F on S's site in In4BiAsS9 (P212121) (in the growth that favours it most) was studied in ML-r²SCAN with HSE06 band edges (remark: further charges may be stable), where its formation energy with Fermi level in mid gap equals 0.2 eV.
Interstitial Cu in Ag2ZnIn2S5 (Cm) was studied in an ML model of the study of a defect (r²SCAN, against HSE06's band edges) (remark: further charges may be stable), where its defect's formation energy in mid-gap, under the growth that favours it equals 0.9 eV.
N on O's site in Li3PO4 (Pmn21) (in the growth that favours it most) was studied in ML-r²SCAN with HSE06 band edges (remark: further charges may be stable), where its formation energy with Fermi level in mid gap equals 1.6 eV.
A tellurium vacancy (V_Te) in aluminium telluride (#9) (under the most favorable growth conditions for the defect) was studied in ML-r²SCAN with HSE06 band edges (remark: further charges may be stable), where its formation energy with Fermi level in mid gap equals 1.6 eV.
Within an ML model of the study of a defect (r²SCAN+rVV10, against HSE06's band edges), interstitial lithium (Liᵢ) in Pb₂Li₂S₃ (#12) (remark: further charges may be stable) is found to have a defect's formation energy in mid-gap, under the growth that favours it of 0.4 eV.
Interstitial H in SeO3 (P21/c) (in the growth that favours it most) was studied in ML-r²SCAN with HSE06 band edges (remark: further charges may be stable), where its formation energy with Fermi level in mid gap equals 0.4 eV.
Within ML-r²SCAN with HSE06 band edges, a silicon interstitial (Siᵢ) in InSnO₃ (#162) (under the most favorable growth conditions for the defect) (remark: further charges may be stable) is found to have a formation energy with Fermi level in mid gap of 2.4 eV.
An oxygen vacancy (V_O) in Ba₂ScSbO₆ (#225) (under the most favorable growth conditions for the defect) was studied in ML-r²SCAN+rVV10 with HSE06 band edges (remark: further charges may be stable), where its formation energy with Fermi level in mid gap equals 1.6 eV.
Within ML-r²SCAN+rVV10 with HSE06 band edges, substitutional germanium on the phosphorus site (Ge_P) in chalcopyrite GaAlP₂ (under the most favorable growth conditions for the defect) (remark: further charges may be stable) is found to have a formation energy with Fermi level in mid gap of 1.0 eV.
As vacancy in CdIn4As4Te (R3m) (in the growth that favours it most) was studied in ML-r²SCAN+rVV10 with HSE06 band edges (remark: further charges may be stable), where its formation energy with Fermi level in mid gap equals 1.6 eV.
A phosphorus vacancy (V_P) in KZn₄P₃ (#123) (under the most favorable growth conditions for the defect) was studied in ML-r²SCAN+rVV10 with HSE06 band edges (remark: further charges may be stable), where its formation energy with Fermi level in mid gap equals 1.3 eV.
Substitutional potassium on the cadmium site (K_Cd) in Cs₈Zn₃Cd₉Te₄S₁₂ (#7) was studied in an ML model of the study of a defect (r²SCAN+rVV10, against HSE06's band edges, with one trapped carrier's self-interaction removed) (remark: further charges may be stable), where its defect's formation energy in mid-gap, under the growth that favours it equals 0.7 eV.